Machine-learning estimates, not calculations

At the ML-predicted r2SCAN+rVV10 level, P-62m Pd2Si(11-21) on R-3 ZnPtF6(01-12) (remark: this method failed a lab check: work of separation) shows a work of separation (WoS) of 1.06 J/m^2.
According to ML-predicted r2SCAN+rVV10, fcc Pb(100) covered by orthorhombic MoP2(010) has a work of separation (WoS) of 0.99 J/m^2.
At the ML-predicted r2SCAN+rVV10 level, orthorhombic Pd7Se4(010) covered by tetragonal TiGa3(112) shows a work of separation (WoS) of 2.63 J/m^2.
According to ML-predicted r2SCAN+rVV10, rhombohedral NiS(10-11) covered by monoclinic TaSb2(20-1) has a work of separation (WoS) of 1.24 J/m^2.
According to ML-predicted r2SCAN+rVV10, hexagonal AuSn(10-10) covered by orthorhombic NiGe(011) has a work of separation (WoS) of 1.6 J/m^2.
At the ML-predicted r2SCAN+rVV10 level, K(110) on BN(110) (zinc blende structure) (remark: this method failed its lab check) shows an interfacial cleavage energy of 0.91 J/m^2.
At the ML-predicted r2SCAN+rVV10 level, V(110) deposited on Al-terminated AlB2(0001) (remark: this method has passed no lab check, and failed one on pairs that react) shows an interfacial cleavage energy of 4.18 J/m^2.
According to ML-predicted r2SCAN+rVV10, F-43m CdS(100) on Fd-3m Ge(100) has a work of separation (WoS) of 1.44 J/m^2.